Surrogate-model predictions

1. MgO (Fm-3m), Sc substituting for Mg next to an extra, interstitial H atom: surrogate HSE06 binding energy (positive if they attract) (Sc_Mg(+1) + H_i(+1) → Sc_Mg–H_i(+2)) -0.45 eV
2. 4H-SiC, Bi substituting for Si with an extra O atom between lattice sites as its nearest neighbour: ML-estimated HSE06 (remark: shallow levels aren't counted) +1/-1 level relative to the VBM 1.9 eV
3. BeO (P63mc), vacancy-assisted Zr on Be sites (with V_Be), q = -2, wurtzite: ML-predicted HSE06 rate-limiting migration barrier 2.51 eV
4. alpha-quartz SiO2 (P3221), one Cu atom in an interstitial position immediately neighbouring a single K interstitial: surrogate HSE06 binding energy (positive if they attract) (between neutral defects) 4.17 eV
5. ZrSiO4 (I41/amd), nearest-neighbor pair of rhenium substituting for silicon and lanthanum in place of one zirconium atom: ML-estimated HSE06 (remark: shallow levels aren't counted) -1/-2 charge-state transition energy above the VBM 5.7 eV
6. C (Fd-3m), silver migration by the vacancy mechanism, diamond-cubic, on C's site, paired with a vacancy of C, charge +1: ML-r2SCAN migration barrier 7.87 eV
7. zinc-blende BAs, substitutional Hf on the B sublattice paired with O substituting for As: ML-estimated HSE06 (remark: shallow levels aren't counted) transition level above valence band (+1/0) 0.59 eV
8. ZrO2, Ag_i carrying total charge +1, tetragonal: ML-predicted r2SCAN rate-limiting migration barrier 1.66 eV